Task: estimate the ML-r2SCAN meta-GGA result for monoclinic BaZn<sub>11</sub>Ag (C2/m).
Answer: quasi-static Q<sub>LSPR</sub> (−ε<sub>1</sub>/ε<sub>2</sub>) at 633 nm 0.70

Q: What does ML-r2SCAN+U give for triclinic Sr<sub>2</sub>ZrNi<sub>2</sub>Mo<sub>2</sub>O<sub>12</sub> (P1)?
A: The energy separation to the next conduction band of the same spin is 0.04 eV.

Q: What does ML-r2SCAN meta-GGA give for Y5RuSc2 (Pbam)?
A: The interband imaginary permittivity ε″ at 1 eV is 33.8.

Q: What does ML-r2SCAN+rVV10 give for triclinic NF<sub>3</sub>·3HF (P1)?
A: The average volume per atom is 10.3 Å³/atom.